Output of a DFT surrogate for real and hypothetical materials

When the K2PdCl4(100) (P4/mmm)/Bi2Se3(0001) (R-3m) heterojunction is calculated with ML-r²SCAN+rVV10 with HSE06 band edges, the valence-band edge of K2PdCl4 above that of Bi2Se3 is -0.16 eV.
We ran ML-r²SCAN+rVV10 with HSE06 band edges on C2/c PrNbO4(22-1) on Fm-3m MgS(100) (remark: 4f levels left out) and found that its valence-band edge of PrNbO4 above that of MgS is -1.93 eV.
We ran ML-r²SCAN+rVV10 with HSE06 band edges on Pa-3 PtAs2(110) on Pmn21 Cu2CdGeS4(010) and found that its valence-band edge of PtAs2 above that of Cu2CdGeS4 is 0.53 eV.
We ran ML-r²SCAN+rVV10 with HSE06 band edges on P-3m1 BaMg2P2(10-11) on Ia-3 Gd2O3(110), fit 2 (remark: 4f levels left out) and found that its valence-band edge of BaMg2P2 above that of Gd2O3 is 2.76 eV.
When the RbN3(112) (I4/mcm)/Ga2O3(100) (C2/m) heterojunction is calculated with ML-r²SCAN+rVV10 with HSE06 band edges, the valence-band edge of RbN3 above that of Ga2O3 is 0.93 eV.
When the Li3TaO4(001) (C2/c)/Th2N2Te(101) (I4/mmm) heterojunction, fit 2 is calculated with ML-r²SCAN+rVV10 with HSE06 band edges, the valence-band edge of Li3TaO4 above that of Th2N2Te is -3.69 eV.
When the Ca3SiO(001) (Pnma)/AgIn5Se8(001) (P-42m) heterojunction is calculated with ML-r²SCAN+rVV10 with HSE06 band edges, the valence-band edge of Ca3SiO above that of AgIn5Se8 is 1.48 eV.
When the MnF2(100) (P42/mnm)/GaP(110) (F-43m) heterojunction is calculated with ML-r²SCAN+rVV10 with HSE06 band edges, the valence-band edge of MnF2 above that of GaP is -1.77 eV.
When Pnma Ca3SiO(100) on P4mm BaTiO3(110) is calculated with ML-r²SCAN+rVV10 with HSE06 band edges, the valence-band edge of Ca3SiO above that of BaTiO3 is 3.57 eV.
When the CdZnTe2(100) (P-4m2) [zincblende (110)]/Al5C3N(0001) (P63/mmc) heterojunction is calculated with ML-r²SCAN+rVV10 with HSE06 band edges, the valence-band edge of CdZnTe2 above that of Al5C3N is 0.05 eV.
We ran ML-r²SCAN+rVV10 with HSE06 band edges on F-43m ZnSe(110) on P-421m BaS3(101) and found that its valence-band edge of ZnSe above that of BaS3 is 0.00 eV.
We ran ML-r²SCAN+rVV10 with HSE06 band edges on the BaSiN2(010) (Cmce)/Xe(100) (Fm-3m) heterojunction and found that its valence-band edge of BaSiN2 above that of Xe is 5.25 eV.
We ran ML-r²SCAN+rVV10 with HSE06 band edges on the K2SnCl6(100) (Fm-3m)/Rb2PtCl6(100) (Fm-3m) heterojunction and found that its valence-band edge of K2SnCl6 above that of Rb2PtCl6 is -0.56 eV.
When Ibam SiS2(110) on Fm-3m RbI(100) is calculated with ML-r²SCAN+rVV10 with HSE06 band edges, the valence-band edge of SiS2 above that of RbI is -0.95 eV.
We ran ML-r²SCAN+rVV10 with HSE06 band edges on the Ag2BaSnS4(010) (I222)/RbF(100) (Fm-3m) heterojunction and found that its valence-band edge of Ag2BaSnS4 above that of RbF is 2.57 eV.
When the Li3P(0001) (P63/mmc)/SrMg2N2(0001) (P-3m1) heterojunction is calculated with ML-r²SCAN+rVV10 with HSE06 band edges, the valence-band edge of Li3P above that of SrMg2N2 is 0.29 eV.
When the ZrO2(100) (P42/nmc)/SnS(100) (Pnma) heterojunction is calculated with ML-r²SCAN+rVV10 with HSE06 band edges, the valence-band edge of ZrO2 above that of SnS is -2.97 eV.
When the PbSe(100) (Fm-3m)/CuSe(010) (Cmcm) heterojunction is calculated with ML-r²SCAN+rVV10 with HSE06 band edges, the valence-band edge of PbSe above that of CuSe is 0.41 eV.
When the ErAuSn(110) (F-43m)/GaAs(100) (F-43m) heterojunction is calculated with ML-r²SCAN+rVV10 with HSE06 band edges (remark: 4f levels left out), the valence-band edge of ErAuSn above that of GaAs is 0.62 eV.
We ran ML-r²SCAN+rVV10 with HSE06 band edges on the RuAl2(111) (Fddd)/AgAlSe2(101) (I-42d) heterojunction and found that its valence-band edge of RuAl2 above that of AgAlSe2 is 1.78 eV.
When the Mg3Sb2(10-11) (P-3m1)/MgB7(001) (Imma) heterojunction is calculated with ML-r²SCAN+rVV10 with HSE06 band edges, the valence-band edge of Mg3Sb2 above that of MgB7 is 0.99 eV.
We ran ML-r²SCAN+rVV10 with HSE06 band edges on the Ca3AsN(100) (Pnma)/ZrO2(100) (P42/nmc) heterojunction and found that its valence-band edge of Ca3AsN above that of ZrO2 is 3.62 eV.
When I23 Bi12SiO20(100) on Pm-3m Sr3BiN(110) is calculated with ML-r²SCAN+rVV10 with HSE06 band edges, the valence-band edge of Bi12SiO20 above that of Sr3BiN is -2.84 eV.
When the LaAlO3(110) (Pm-3m)/BaSnO3(110) (Pm-3m) heterojunction is calculated with ML-r²SCAN+rVV10 with HSE06 band edges, the valence-band edge of LaAlO3 above that of BaSnO3 is 0.40 eV.